crystal; symmetry; theory; remark; result
MnPdO2F5; No. 80; ML-r²SCAN+U; -; electron effective mass m* 4.1 m_e
β-Bi0.5In0.25Ga1.25O3/β-Al0.75In0.25GaO3 (substrate: β-In0.5Ga1.5O3(−201)); -; an ML model of a dielectric-dependent hybrid with spin–orbit coupling; this method failed a lab check; valence-band offset (first layer minus the second layer) 0.60 eV
silicon(111)–Zr3In interface, with C segregated at the interface; -; ML-r²SCAN with HSE06 band edges; this method failed a lab check; Schottky barrier Φn 0.33 eV
orthorhombic RuGa2(001) covered by cubic YPd3(111); -; ML-r²SCAN+rVV10 with HSE06 band edges; this method failed a lab check; Schottky barrier Φn 0.86 eV